Machine-learning estimates, not calculations

Crystal, Symmetry, System, Theory, Result
ZnSe, F-43m, "mobile interstitial Au, q = +1, zinc-blende", ML-estimated HSE06, energy barrier for diffusion (excluding formation) 0.46 eV
SiC, F-43m, "interstitial Zr atoms [+1], 3C", ML-estimated HSE06, migration barrier 1.94 eV
HfO2, P21/c, "interstitially diffusing P carrying total charge +1, monoclinic", ML-predicted HSE06, rate-limiting migration barrier 2.2 eV
ZrO2, P42/nmc, "Lu_Zr + V_Zr complex in the -5 charge state, tetragonal", ML-estimated r2SCAN, kinetic barrier to long-range diffusion 3.14 eV
rhombohedral LiTaO3, -, interstitial H atom with charge -1, ML-estimated HSE06, migration barrier 0.74 eV
CoSi2, Fm-3m, "interstitial He atom, fluorite-type", estimated r2SCAN, migration enthalpy 0.4 eV
TiO2, I41/amd, "vanadium migration by the interstitial mechanism, anatase, charge +2", ML-r²SCAN, migration barrier 1.16 eV
SiGe, -, "Cr atom at an interstitial site in the -1 charge state, ordered zinc-blende", ML-predicted HSE06, hopping barrier for long-range diffusion 0.75 eV
silicon, -, Cu_Si with a neighbouring V_Si in charge state -1, estimated r2SCAN, energy barrier for diffusion (excluding formation) 1.3 eV
hexagonal Si3N4, P63/m, "diffusion of interstitial vanadium, β-phase, 3+ charge state", ML-r2SCAN, migration barrier 0.71 eV
In2O3, -, "0 state of Se substituting O and migrating via a O vacancy, bixbyite", ML-predicted HSE06, long-range migration barrier 3.02 eV
InP, -, "Ni interstitial with charge 0, zinc-blende", ML-r2SCAN, migration barrier 0.73 eV
Al2O3, -, "interstitial Y, q = +3, θ-phase", ML-predicted HSE06, activation energy for migration 1.33 eV
Y3Al5O12, Ia-3d, "interstitial Ge diffusion, garnet, charge +2", ML-estimated r2SCAN, energy barrier for diffusion (excluding formation) 0.81 eV
Sc2O3, -, "Fe on interstitial sites carrying total charge +1, bixbyite", estimated r2SCAN, migration barrier 0.86 eV
CdTe, F-43m, "migration of interstitial nitrogen, zinc-blende, charge -1", estimated r2SCAN, hopping barrier for long-range diffusion 0.9 eV